Values estimated by a neural network for real and hypothetical materials.

| Crystal | Space group | Functional | Remark | Highest Γ-point phonon frequency [1/cm] |
|---|---|---|---|---|
| FeScTeO6 | #72 | ML-r2SCAN+U | without LO-TO splitting | 781 |
| AgCdPS4 | #87 | ML-r2SCAN meta-GGA | without LO-TO splitting | 545 |
| Ba3HoRhO6 | #167 | ML-r2SCAN meta-GGA | without LO-TO splitting | 545 |
| K2MnCl4 | Pbam | ML-r2SCAN+U | without LO-TO splitting | 253 |
| CuInSb2 | C2/m | ML-r2SCAN meta-GGA | without LO-TO splitting | 192 |
| IrTa(PO4)3 | #1 | ML-r2SCAN meta-GGA | without LO-TO splitting | 1234 |
| AcPtPb | P-6m2 | ML-r2SCAN meta-GGA | without LO-TO splitting | 131 |
| NbFeCu | #160 | ML-r2SCAN meta-GGA | without LO-TO splitting | 309 |
| V2CrIn4F17 | #148 | ML-r2SCAN+U | without LO-TO splitting | 602 |
| SrCaSn2O6 | P4/mmm | ML-r2SCAN meta-GGA | without LO-TO splitting | 781 |
| SrLaSbO5 | #15 | ML-r2SCAN meta-GGA | without LO-TO splitting | 735 |
| FeTi2NbO8 | #38 | ML-r2SCAN+U | without LO-TO splitting | 827 |